ML estimates for real and hypothetical materials (not simulated directly).

With ML-r2SCAN with HSE06 band edges, we obtain for SiGe(100) covered by Sc3Si5 (remark: this method failed a lab check) an electron barrier of 0.27 eV. With ML-HSE, we obtain for the Ba2MnAl6Cr3Ag3O18(01-2) surface in P1 (from the bulk band edges) an ionization energy of 5.36 eV. Calculations on the CaP(10-10) [P-62m]/LuNiSb(100) [F-43m] heterointerface with ML-r2SCAN+rVV10 with HSE06 band edges yield a valence offset (film less substrate) of -0.54 eV. With ML-r²SCAN, we obtain for the (114) surface of Ba2Pd3PtSb4 in P-4m2 a work function of 3.77 eV. With ML-HSE, we obtain for the Fr3Y2Br9(0001) surface in P63/mmc (from the bulk band edges) an ionization energy of 7.04 eV. Calculations on 75.1SnO2·12.1Ga2O3·9.2WO3·3.5In2O3 glass with ML-r2SCAN+rVV10 (remark: a learned potential made the glass) yield a density of 6.43 g/cm³. Calculations on monolayer HfSe2 on AuIn2(111) with ML-r2SCAN+rVV10 with HSE06 band edges (remark: this method failed a lab check) yield an electron barrier of 0.21 eV. With ML-r2SCAN with HSE06 band edges, we obtain for InAlAs2(001) covered by AuPb2 (remark: this method failed a lab check) an electron barrier of 0.75 eV. Calculations on Ir2Pt3P10 in P21/c with ML-r²SCAN (remark: without LO-TO splitting) yield a highest zone-center phonon frequency of 523 cm-1. Calculations on Nb18Si27N31H24 glass (mass density 2.713 g cm⁻³) with ML-r2SCAN+rVV10 (remark: a learned potential made the glass) yield a Young's modulus of 190 GPa. Calculations on amorphous Si16Ag21Nb63 with ML-r2SCAN with HSE06's shift (remark: a learned potential made the glass; this method failed a lab check) yield an estimated Tauc gap of 2.59 eV. Calculations on Y6IrI10 in C2/m with ML-r2SCAN+rVV10 yield a hole mass of 1.99 m_e. With ML-HSE06 + SOC, we obtain for the InSb–CdTe0.9375Se0.0625 heterointerface, (001) orientation, at the in-plane lattice constant of CdTe (remark: this method failed a lab check) a hole barrier from the first layer into the second of 0.69 eV. With ML-r²SCAN, we obtain for Zr3Be/a-HfO2, interfacial oxygen 7 nm⁻² (remark: a learned potential made the glass) a unrelaxed work of separation of 3.19 J/m². With ML-r²SCAN, we obtain for Mg2NBr in Pna21 a shear modulus of 26.7 GPa. With ML-r2SCAN+rVV10, we obtain for Zr9Te55Se36 glass (remark: a learned potential made the glass) a density of 5.26 g/cm³.